R-3m SrZrN2(10-14) on Fd-3m Si(110) by ML-r2SCAN+rVV10 (remark: this method failed a lab check) => ideal work of separation (W_sep) 1.55 J/m^2
Zr3Sc3Cr2Si8 [P21/c] by ML-DFT (r2SCAN) => modulus of elasticity in shear 91 GPa